Estimated by a model fitted to DFT

ML-predicted r²SCAN+rVV10 predicts that Pnma CoB(110) on Fm-3m NaCl(100) (remark: this method failed a lab check: work of separation) has a work of interfacial separation of 0.8 J/m^2.
ML-predicted r²SCAN+rVV10 predicts that Pm-3m TmAu(111) on a R-3m Bi2Te2S(0001) substrate (remark: this method failed a lab check: work of separation) has a work of interfacial separation of 1.7 J/m^2.
ML-predicted r²SCAN+rVV10 gives R-3c LaCuO3(01-12) on Pm-3m ScPd3(110) a work of interfacial separation of 4.3 J/m^2.
ML-predicted r²SCAN+rVV10 gives Pnma Cd2GeAs4(001) on Pmc21 AlGaN2(010) [wurtzite (10-10)] a work of interfacial separation of 0.9 J/m^2.
ML-predicted r²SCAN+rVV10 predicts that I4/m Nb5Se4(100) on Pnna GeAsSe(001) (remark: this method failed a lab check: work of separation) has a work of interfacial separation of 0.2 J/m^2.
ML-predicted r²SCAN+rVV10 gives P42/mnm CoGa3(111) on P-3m1 Ag2BaS2(0001) (remark: this method failed a lab check: work of separation) a work of interfacial separation of 1.3 J/m^2.
ML-predicted r²SCAN+rVV10 gives P6/mmm AlB2(10-12) on a P-6m2 TaN(10-10) substrate a work of interfacial separation of 2.5 J/m^2.
ML-predicted r²SCAN+rVV10 predicts that Fd-3m YRh2(110) on a R-3c LaAlO3(11-20) substrate (remark: this method failed a lab check: work of separation) has a work of interfacial separation of 1.9 J/m^2.
ML-predicted r²SCAN+rVV10 gives R-3 Ba2BiSbO6(11-20) on R-3m CuAlO2(01-12) a work of interfacial separation of 0.9 J/m^2.
ML-predicted r²SCAN+rVV10 predicts that Pm-3m NbRh3(100) on Pa-3 CoS2(100) has a work of interfacial separation of 3.4 J/m^2.
ML-predicted r²SCAN+rVV10 predicts that F-43m ErNiSb(110) on I4/mmm Sr4As2O(110) has a work of interfacial separation of 1 J/m^2.
ML-predicted r²SCAN+rVV10 gives I4_1/amd Sn(100) on a P6/mmm ZrB2(10-11) substrate a work of interfacial separation of 2 J/m^2.